According to ML-DFT-r2SCAN, a crystalline Ti₃NbC₄/SiO₂ gate stack (remark: a learned potential made the glass) has an unrelaxed work of adhesion of 0.70 J m-2.
According to ML-DFT-r2SCAN, a crystalline Os₃Ru/HfO₂ gate stack (remark: a learned potential made the glass) has an unrelaxed work of adhesion of 1.64 J m-2.